Estimates, from a fitted model

Columns: ML-estimated bandgap [electron volts]; ML-estimated volume per atom [Å³ per atom]; ML-estimated formation energy [eV/atom]; ML-estimated Debye temperature θ_D [K]
Al₂Zn₃S₆ | 3.90 20.0 -1.16 340
SrTi₀.₂Hf₀.₈N₂ | 1.70 14.46 -1.58 441
KHgBiSe₃ | 1.36 29.6 -0.59 137
Fm3̄m Cs₂SnBr₅.₆₅Cl₀.₃₅ | 3.03 35.5 -1.51 116
Ag₂Cu₀.₆S₃.₄SiZn | 2.57 19.57 -0.55 259
SrLaAgSe₂S | 2.31 25.7 -1.82 235
C2/c Na2MoO14I4 | 3.29 14.85 -0.87 248
NaCd2InTe4 | 1.53 34.1 -0.57 142
RbTe₂H₃O₆ | 4.08 14.40 -1.22 224
CaO₃S | 5.92 13.44 -2.40 411
KRbTb8Se13 | 1.74 28.0 -2.05 203
Pr₃Cs₄Si₃YbS₁₄ | 2.61 27.6 -1.77 213
In0.85Ga0.15As0.07Sb0.93 | 0.23 32.8 -0.16 213
P₅BrO₇ | 4.81 17.26 -1.59 257
InSb₀.₁₈P₀.₈₂ | 0.93 26.8 -0.29 271
AsOsSe | 0.99 17.49 -0.36 392
AlN₅Si₃ | 5.71 10.53 -1.35 950
SrGd₂Si₃W₂O₁₆ | 4.13 12.64 -3.05 417
P4/nmm Gd0.15Dy0.85OBr | 5.23 20.0 -3.25 242
Fm-3m EuH3 | 1.94 11.63 -0.56 331
I4₁/amd Lu₀.₆Er₀.₄VO₄ | 3.66 13.01 -3.15 409
Ca₈.₅Ba₁.₅Ge₁₆B₆O₅₁ | 5.36 12.23 -2.54 480
K₅WO₄N | 3.03 19.57 -1.68 245
CeLi₂P₂Te₇ | 0.87 30.2 -0.65 155
S₂Si₀.₀₆Sn₀.₉₄ | 2.23 22.9 -0.52 228
CdCr₂Te₄ | 0.68 27.4 -0.45 189
Li3P2Ga | 2.23 16.35 -0.74 503
InS₃Sm | 1.65 22.0 -1.54 274
P2₁ Ba₂As₁.₀₄Bi₀.₉₆Se₅ | 1.21 30.1 -1.18 188
K₀.₆₂Na₀.₃₈MgF₃ | 10.78 12.45 -3.58 526
K₄La₂Cr₃Sn₃O₂₀ | 2.22 15.36 -2.29 351
Gd2CBr2 | 0.46 25.3 -1.52 209